Predictions of a model fitted to DFT:

According to ML-r2SCAN, Pt and Mg on each other's sites in LaMgPtGe2 (I-4m2) (charge: 0) has an energy to exchange two nearby atoms of 0.9 eV.
At the ML-r2SCAN level, the (Cu_Ge + Ge_Cu) defect complex in Hf<sub>3</sub>Cu<sub>4</sub>Ge<sub>2</sub> (P-62m, no. 189) (charge: 0) shows an energy to exchange two nearby atoms of 1.1 eV.